ML estimates for known or invented materials

Pb2Cs3Cl9 (space group P-3m1)
functional: ML-hybrid DFT (HSE06)
estimated electronic band gap: 0.00 eV

Na2InIrS4 (space group R-3m)
functional: ML-evGW0
estimated electronic band gap: 2.47 eV

WAlInO6 (space group P321)
functional: ML-DD-RSH-CAM with spin-orbit coupling
estimated electronic band gap: 5.34 eV

Ag8ZnV5Na2Cs7O22 (space group P-4b2)
functional: ML-hybrid DFT (HSE06)
estimated electronic band gap: 3.41 eV

VRhInO6 (space group Pc)
functional: ML-hybrid DFT (HSE06)
estimated electronic band gap: 1.18 eV

Dy2VAgBi2O9 (space group P21/c)
functional: ML-hybrid DFT (HSE06)
remark: 4f levels left out
estimated electronic band gap: 3.23 eV

KPuCl6 (space group R-3)
functional: ML-hybrid DFT (HSE06)
estimated electronic band gap: 2.31 eV

Sc23NaO34 (space group Cm)
functional: ML-hybrid DFT (HSE06)
estimated electronic band gap: 1.69 eV

titanium tellurite (TiTe3O8) (space group Ia-3)
functional: ML-hybrid DFT (HSE06)
estimated electronic band gap: 4.12 eV

yttrium titanium tantalum oxide (YTiTaO6) (space group Pnc2)
functional: ML-hybrid DFT (HSE06)
estimated electronic band gap: 4.91 eV

Al6La4SrO16 (space group Pm)
functional: ML-DD-r2SCANH with spin-orbit coupling
estimated electronic band gap: 6.27 eV

MnB2S4O16 (space group P2_1/c)
functional: ML-hybrid DFT (HSE06)
estimated electronic band gap: 6.81 eV

PdTl2F4 (space group C2/m)
functional: ML-GW (G0W0 from HSE06)
estimated electronic band gap: 4.42 eV

NiGa2Te4 (space group I-4)
functional: ML-GW (G0W0 from r2SCAN)
estimated electronic band gap: 0.78 eV

SrK2SiO4 (space group P3_121)
functional: ML-GW (G0W0 from r2SCAN)
estimated electronic band gap: 6.65 eV

ScZnTlBr6 (space group P312)
functional: ML-hybrid DFT (HSE06)
estimated electronic band gap: 3.66 eV